This document contains no calculations or measurements, only machine-learned estimates of what each named method would give. Some random noise has been added.

Turning to Co at a site normally held by W as a nearest neighbour of the Se-on-S substitution in bulk 2H-WS2, the ML-estimated HSE06 association energy (energy released on pairing, with all species neutral) amounts to 0.5 eV.
For a system consisting of Al2O3 (C2/m) with the Ru-on-Al substitution sitting right next to a single F atom replacing O, the ML-estimated HSE06 neutral complex binding energy is 1.03 eV.
The table lists the ML-estimated HSE06 binding energy (separated minus paired, all defects neutral) for substitutional Mg on the Al site in the first coordination shell of the Mn_i defect in Al2O3 (R-3c) as 6.4 eV.
The ML-estimated HSE06 value of the binding energy (energy released when two neutral defects form a neutral pair) for interstitial Cl and substitutional Mo on the Cu site on neighbouring sites in cuprite Cu2O is 2.28 eV.
In the ML-estimated HSE06 description of the nearest-neighbour pair of interstitial Hf and a single Ru interstitial in zinc-blende CdTe, the pair stabilization energy (energy saved by combining two neutral defects into a neutral complex) is about 2.86 eV.
When a complex of In occupying one Ca site and an extra O atom between lattice sites at nearest-neighbour separation in fluorite CaF2 (remark: all defects neutral) is treated with ML-estimated HSE06, the defect-defect binding energy is about 5.4 eV.
Checked the ML-estimated HSE06 pair dissociation energy (energy needed to split the neutral pair into isolated neutral defects) for rutile TiO2 containing substitutional Au on the Ti site and the Na interstitial as nearest neighbours and got 2.7 eV.
For Na on the Ca sublattice and one Ta atom in an interstitial position in adjacent positions in the fluorite CaF2 lattice, ML-estimated HSE06 gives the binding energy (separated minus paired, all defects neutral) as 7.81 eV.
Next is interstitial Ru in the first coordination shell of one Ru atom in an interstitial position in polar orthorhombic HfO2 (remark: all defects neutral), where ML-estimated HSE06 puts the pair binding energy at about 0.1 eV.
For a system consisting of the W-on-Hf substitution and an interstitial S atom in adjacent positions in the polar orthorhombic HfO2 lattice, the ML-estimated HSE06 neutral-pair binding energy is about 1.67 eV.
Turning to an interstitial Mn atom with Nb on the Al sublattice as its nearest neighbour in α-Al2O3, the ML-estimated HSE06 neutral binding energy (referenced to the two isolated neutral defects, positive if pairing is favoured) amounts to 1.8 eV.
